Every entry in this file is a machine-learned estimate of what the listed functional would return, not a calculated or measured result. Some random noise has been added.

For the W(110)/ζ-Fe2N-type V2C(111) stack with 3.4 atoms/nm² of H between the layers (remark: this method has passed no lab check, and failed one on pairs that react), the interfacial work of separation (both surfaces relaxed, impurity retained by the one that binds it more strongly) at the ML-predicted r2SCAN+rVV10 level of theory is about 4.42 J/m2.
The ML-predicted r2SCAN value of the relaxed work of separation for Au(001) in contact with rhombohedral trifluoride-type AlF3(01-12) across an interface containing B impurities at 5.0e14 cm⁻² (remark: not checked against measurements) is 0.03 J/m2.
For a system consisting of Ru on the Si sublattice and an extra Fe atom between lattice sites on neighbouring sites in orthorhombic Si2N2O, the ML-predicted HSE06 binding energy (neutral pair relative to its separate neutral parts, positive if bound) is 5.22 eV.
Property: segregation energy (minimum dopant energy over interface sites minus its energy within the semiconductor); system: W at an interstitial site at the boundary between Si(111) and a film of Zr2Si (relaxed from COD 2310931) (remark: an idealized interface); ML-predicted r2SCAN value: -2.4 eV.
For the binding energy (cost of moving the two defects far apart, all species neutral) of the nearest-neighbour pair of an extra N atom between lattice sites and interstitial Zr in AlAs, ML-predicted HSE06 yields 2.8 eV.
If you need the total neutral-cluster binding energy for a single InZnV defect in germanium, ML-predicted HSE06 gives 2.4 eV.
According to ML-predicted r2SCAN, the relaxed separation work (lower of the values for leaving the impurity on the film or on the substrate) for Tl(0001) on CrB-type NbB(111) with C at 0.25 monolayer coverage where the two meet (remark: not checked against measurements) equals 1.1 J/m2.
Note on Mn at an interstitial site placed at the RhSn2-on-Si(111) interface (remark: an idealized interface): segregation energy per atom (most stable interface position minus a position inside the semiconductor) with ML-predicted r2SCAN is about -1.4 eV.
The value we adopt for the ML-predicted r2SCAN relaxed film-substrate work of separation of the Au(001)-on-rhombohedral MoB2-type MoB2(10-14) interface carrying 0.22 ML of S (remark: not checked against measurements) is about 1.0 J/m2.
What does ML-predicted r2SCAN+rVV10 give for the film-substrate work of separation (including relaxation, with the impurity remaining on the surface where it is more stable) of Ag(001) in contact with Si-ended A15-type V3Si(111) across an interface containing an amount of O equivalent to 1.14 ML (remark: this method has passed no lab check, and failed one on pairs that react)? 1.05 J/m².
Entry for one La atom in place of a host Sc atom with a single Pd interstitial as its nearest neighbour in bixbyite Sc2O3: ML-predicted HSE06 pair binding energy (energy of the isolated neutral defects minus that of the neutral pair) = 1.3 eV.
At the ML-predicted HSE06 level, the neutral-pair binding energy (positive when the pair is more stable than its separate neutral parts) for a defect pair in tetragonal SrTiO3 with an empty Sr lattice site next to Ag substituting for Sr is -0.59 eV.
Checked the ML-predicted r2SCAN bulk-to-interface segregation energy for the H_i defect at the CoSi/Si(110) interface (remark: an idealized interface) and got -1.3 eV.
Result for an interface holding an amount of F equivalent to 1.50 ML between Sb(0001) and β-gallia-type Al2O3(100) (remark: not checked against measurements), ML-predicted r2SCAN level, work of separation after relaxation: 0.35 J/m².
With exchange and correlation described by ML-predicted HSE06, the defect-pair binding energy (all species neutral, positive for attraction) for P occupying one S site adjacent to substitutional H on the S site in monolayer MoS2 is 1.4 eV.
With exchange and correlation described by ML-predicted HSE06, the stepwise interstitial binding energy for the Ag_i defect bound to a monovacancy with three Al substituted in its first shell in Ge (Fd-3m) (remark: all defects neutral) is 3.2 eV.
Method: ML-predicted r2SCAN; property: segregation energy (best interface site versus semiconductor bulk, negative values favour pile-up); structure: the C_i defect at the interface of Pb on Si(110) (remark: an idealized interface); value: -1.33 eV.
